Predictions of a model fitted to DFT for known or invented materials:

crystal & symmetry & theory & interband ε$_2$ at 1.25 eV \\
\hline
V$_5$Mo$_4$Pt & P4/mmm & ML-r²SCAN & 52.4 \\
CsCl-type TiBe & - & ML-r²SCAN & 29.5 \\